Crystal & Symmetry & Method & Static permittivity \\
\hline
triclinic C$_{10}$H$_{18}$N$_8$NiO$_2$ & P$\bar{1}$ & ML-r²SCAN and r²SCAN+rVV10 & 3.7 \\
trigonal CoLiS$_2$ & P$\bar{3}$m1 & ML-r²SCAN+rVV10 & 15 \\
monoclinic Ag$_3$Li$_2$O$_6$Tc & C2/m & ML-HSE06 & 21 \\
rhombohedral Al$_3$O$_7$V & R3m & ML-r2SCAN & 9 \\
PbCd12Zn3S16 & I-43m & ML-r2SCAN & 10 \\
tetragonal Be$_3$CdSe$_4$ & I$\bar{4}$2m & ML-HSEsol & 8 \\
orthorhombic O$_5$SrTi$_2$ & Pnma & ML-r²SCANh & 16 \\
orthorhombic Co$_2$GeO$_7$Pb & Pbcn & ML-r²SCAN+U and HSE06 & 16 \\